Surrogate-model predictions

Q: What does ML-r2SCAN+rVV10 give for a ScN(100)/Si(100) stack?
A: The work of separation is 1.2 J m-2.

Task: estimate the ML-r2SCAN+rVV10 result for an ErMg(100)/BaAu$_2$P$_4$(001) stack (remark: this method failed a lab check: work of separation).
Answer: work of separation 2.9 J m-2

Q: What does ML-r2SCAN+rVV10 give for a La$_2$BiO$_2$(101)/SiTe$_2$(10$\bar{1}$0) stack?
A: The work of separation is 1.5 J m-2.

Task: estimate the ML-r2SCAN+rVV10 result for the Zr-terminated ZrB$_2$(0001)–Pt$_3$Sn(111) interface (remark: this method has passed no lab check, and failed one on pairs that react).
Answer: work of separation 4.9 J m-2

Task: estimate the ML-r2SCAN+rVV10 result for a PtSe$_2$(0001)/SnO$_2$(110) stack (remark: this method failed a lab check: work of separation).
Answer: work of separation 0.4 J m-2

Task: estimate the ML-r2SCAN+rVV10 result for a NdCd(110)/Cu$_2$SnTe$_3$(010) stack.
Answer: work of separation 1.4 J m-2

Q: What does ML-r2SCAN+rVV10 give for a VIr$_3$(100)/CaWO$_4$(001) stack (remark: this method failed a lab check: work of separation)?
A: The work of separation is 2.2 J m-2.

Task: estimate the ML-r2SCAN+rVV10 result for Nb(110) on BaWO4(101) (scheelite structure) (remark: this method failed a lab check: a work of adhesion's change between two substrates).
Answer: work of separation 0.8 J m-2

Q: What does ML-r2SCAN+rVV10 give for a Sr$_2$ZnN$_2$(001)/CuAlSe$_2$(110) stack?
A: The work of separation is 0.9 J m-2.

Task: estimate the ML-r2SCAN+rVV10 result for Pm-3m VRh3(100) on P21/m TiS3(001) (remark: this method failed a lab check: work of separation).
Answer: work of separation 2.6 J m-2

Task: estimate the ML-r2SCAN+rVV10 result for a CoPt(101)/Ta(110) stack.
Answer: work of separation 5.3 J m-2

Q: What does ML-r2SCAN+rVV10 give for a Bi$_2$Ru$_2$O$_7$(111)/Ar(111) stack (remark: this method failed a lab check: work of separation)?
A: The work of separation is 0.2 J m-2.